Q: What does ML-DFT-r2SCAN give for Hg2O18Pt7 (P-1, #2)?
A: The theoretical density is 10.7 g/cm³.

Q: What does ML-DFT-r2SCAN give for Al4InNb2Y (R-3m, #166)?
A: The resistivity–mean free path product (ρλ) is 25.7 ×10⁻¹⁶ Ω m².